crystal	space group	system	method	remark	result
SrSnO₃/NaSbO₃ heterostructure on a (001) SrTiO₃ substrate	-	-	an ML model of a dielectric-dependent hybrid + spin-orbit coupling	this method failed a lab check	valence-band offset (SrSnO₃ minus NaSbO₃) 0.15 eV
VSi₂	P6₄22	(0001) surface	ML-BEEF-vdW, on RPBE's structures	-	H adsorption energy (BEEF-vdW) -0.08 eV
LaSe2O6	Pmma	-	ML-r2SCANh	-	estimated E_g 0.10 eV
Sr₂ScSbSe₅	P1	calculated at 300 K	ML-r2SCAN+rVV10	-	isotopically pure lattice thermal conductivity 1.00 W/m-K
Ba0.5Pb0.5ZrO3/Sr0.5Pb0.5HfO3 on PrScO3(001)	-	-	an ML model of a dielectric-dependent hybrid + spin-orbit coupling	this method failed a lab check	valence-band offset (Ba₀.₅Pb₀.₅ZrO₃ minus Sr₀.₅Pb₀.₅HfO₃) -0.16 eV
Er4Th2MnBr4N3	R-3m	-	ML-r2SCAN+rVV10	-	plasma frequency 1.72 eV
chalcopyrite MgGeAs₂	-	aluminum at the germanium position (Al_Ge)	an ML model of the study of a defect (r2SCAN, against HSE06's band edges)	further charges may be stable	ΔE_f of the defect at midgap under optimal growth conditions for its formation 0.21 eV
cubic TaN (100)/cubic BeSe (100) Schottky contact	-	-	ML-r2SCAN+rVV10 with HSE06 band edges	this method failed a lab check	n-type SBH 1.54 eV
KNiO₂	Cmmm	-	ML-DFT-r2SCAN	-	ΔH_f -1.28 eV atom⁻¹
Si₃₁C₃₃	P4̄3m	-	ML-DFT-r2SCAN	-	incompressibility 232 GPa
cuprite Cu₂O (110)/cuprite Cu₂O (110) heterostructure, fit 2	-	-	ML-r2SCAN+rVV10 with HSE06 band edges	-	valence-band offset (film minus the substrate) 0.11 eV
La2PdCu	P21/m	-	ML-DFT-r2SCAN	-	ΔH_f -0.49 eV atom⁻¹
amorphous Ga₀.₀₅Te₀.₉₅	-	-	ML-r2SCAN+rVV10	a learned potential made the glass	gravimetric density 5.69 g/cm³
Cs₂AgSbCl₆	I23	-	ML-r2SCAN+rVV10	-	hole effective mass 0.53 m0
amorphous Si₀.₇₄W₀.₂₆O₂.₂₆	-	-	ML-r2SCAN+rVV10	a learned potential made the glass	gravimetric density 3.31 g/cm³
Fe₂Ni₆Cu	C2/m	-	ML-DFT-PBEsol	-	room-temperature resistivity 2.99 μΩ-cm